ML-r2SCAN gives CoMgSi (space group P-3c1) a G-modulus of 67 GPa.
ML-RPBE predicts that the (131) surface of Y6GeAs2S3 (space group C2/m) has an Ead of H using RPBE of 0.2 eV.
ML-r2SCAN gives crystalline IrTa on amorphous HfSiO4 with 2 O/nm² between them (remark: a learned potential made the glass) a W_sep (unrelaxed) of 2.3 J/m2.
ML-HSE06 predicts that the (110) surface of IrSbTe (space group P213) (from the bulk band edges) has an IP of 5.3 eV.
ML-r2SCAN predicts that Os2VGa (space group Fm-3m) has a plasma frequency ωp of 1.9 eV.
ML-r2SCAN gives the (0001) surface of ZnCuSb2 (space group P-3m1) an O adsorption energy (r2SCAN) of 1.0 eV.
ML-r2SCAN predicts that Ga2Cr3S2 (space group R-3m) has a formation enthalpy of -0.4 eV per atom.
an ML model of a dielectric-dependent hybrid with spin–orbit coupling predicts that lead hafnate/NaNb0.25Ta0.75O3 grown on LaGaO3(001) (remark: this method failed a lab check) has a barrier height for holes going from PbHfO3 to NaTa0.75Nb0.25O3 of 1.2 eV.
ML-r²SCAN+rVV10 with HSE06 band edges predicts that Pd(111) on Al2O3(01−12) (corundum structure) has an n-type SBH of 4.7 eV.
ML-r2SCAN predicts that Rh3Ni3Tl (space group P3m1) has a compression modulus of 155 GPa.
ML-r²SCAN+rVV10 gives non-crystalline Al0.47Hf0.36Si0.14La0.03Ox (remark: a learned potential made the glass) a density ρ of 5.7 g cm⁻³.
ML-r²SCAN+rVV10 predicts that amorphous Sb58Ge16Te13Se13 (remark: a learned potential made the glass) has a ΔEf of 0.1 eV per atom.